Hf(0001) [P63/mmc]/YScO3(100) [Pnma] interface, fit 2 by ML-r2SCAN+rVV10 (remark: this method failed a lab check) → work of separation per unit area 2.23 J/m²